Formula & Space group & Functional & Remark & Estimated electronic band gap [eV] \\
\hline
SrAuGe & P4/nmm & ML-DFT-HSE06 & - & 0.0 \\
NaHo₃GeS₇ & R32 & ML-DFT-HSE06 & 4f levels left out & 3.0 \\
Li2Y2Co10AgO20 & Pnma & ML-DFT-HSE06 & - & 1.9 \\
Ge(TeO4)2 & P21/c & ML-DFT-HSE06 & - & 2.8 \\